# ML estimates for known or invented materials (not first-principles results)

formula & symmetry & case & theory & remark & result \\
\hline
AtC₂F₃KO₆Pb₂Rb₂Tl & P-6m2 & - & ML-r2SCAN & - & predicted band gap 2.88 eV \\
InMgZr & Amm2 & - & ML-r2SCAN & - & ωp 3.19 eV \\
amorphous Sn-Si-Mg-O (cation ratio Sn:Si:Mg = 52:28:20) & - & - & ML-r2SCAN+rVV10 & a learned potential made the glass & formation energy relative to the pure elements -2.27 eV/atom \\
hexagonal Al₅C₃N(0001)/cubic AgCl(100) stack & - & - & ML-r2SCAN+rVV10 & this method failed a lab check & work of interfacial separation 0.83 J m⁻² \\
TbMgB4 & Cmmm & - & ML-r2SCAN & - & resistivity ρ at 300 K 12.4 μΩ-cm \\
CuH₂₀C₂₄IN₁₀O₄ & P-42m & I antisite on the H site, at the defect's most favorable μ limit & ML-r2SCAN with HSE06 band edges & further charges may be stable & formation energy for EF in the middle of the band gap 2.43 eV \\
Ba₂O₆PtPu & Fm-3m & - & ML-HSE06 & - & predicted band gap 2.31 eV \\
Sc2MnPt9 & P4/mmm & neutral Mn vacancy, Mn-rich & ML-r2SCAN & - & E_f 2.76 eV \\
LaCu2 on 4H-SiC(0001) & - & - & ML-r2SCAN with HSE06 band edges & this method failed a lab check & ΦBn 1.24 eV \\
Al₃Cr₁₂Si & P4/mmm & - & ML-r2SCAN & - & predicted band gap 0.00 eV \\
Si0.71875Ge0.28125/Si0.875Sn0.125 on Si(001) & - & - & ML-HSE06 + SOC & this method failed a lab check & conduction band offset (Si₀.₈₇₅Sn₀.₁₂₅ relative to Si₀.₇₁₈₇₅Ge₀.₂₈₁₂₅) -0.13 eV \\
SnSiSe4 & P-42c & - & ML-HSE06 & - & ε_inf 6.45 \\
Ag₃₁S₁₆Tl & Imm2 & substitutional Mn impurity at the Ag site, at the defect's most favorable μ limit & ML-r2SCAN+rVV10 with HSE06 band edges & further charges may be stable & formation energy for EF in the middle of the band gap 0.62 eV \\
amorphous SiO₂/HfO₂ gate stack with 75% Cs–25% Dy oxide dipole layer & - & - & ML-r2SCAN & a learned potential made the glass; this method failed a lab check; the HfO2 is largely crystalline & ΔVT -1.769 V \\
Cu(111) on Hf-ended SrHfO3(010) (orthorhombic perovskite structure) & - & - & ML-r2SCAN+rVV10 with HSE06 band edges & - & ΦBn 2.58 eV \\
ErGa₂/SiGe(110) & - & - & ML-r2SCAN with HSE06 band edges & this method failed a lab check; 4f levels left out & ΦBn 0.60 eV \\
B₃O₆Sc & Cm & - & ML-r2SCAN & without LO-TO splitting & maximum zone-center phonon frequency (no LO-TO splitting) 1499 cm^-1 \\
AuGa₃La₂Pd₄ & P-4m2 & - & ML-r2SCAN & - & bulk modulus K 108 GPa \\
Ag₂CaO₅Y₂(031) surface & Pmmn & from the bulk band edges & ML-r2SCAN & - & VBM depth below vacuum 4.77 eV \\
Ga₂NiRuY & I-4m2 & - & ML-r2SCAN & - & elastic shear modulus 47.1 GPa \\
Cs4BePAs & P21/m & (001) surface & ML-r2SCAN+rVV10 & - & VBM depth below vacuum 1.65 eV \\
R-3c AlF3(01-12) on P-1 HfZrO4(001) [baddeleyite (001)] & - & - & ML-r2SCAN+rVV10 with HSE06 band edges & - & valence band offset (AlF₃ relative to HfZrO₄) -3.28 eV \\
LaSbTe₄ & Pm & - & ML-HSE06 & - & predicted band gap 0.04 eV \\
AgInO₆TeZn & P-1 & - & ML-r2SCAN+rVV10 & - & predicted band gap 0.79 eV \\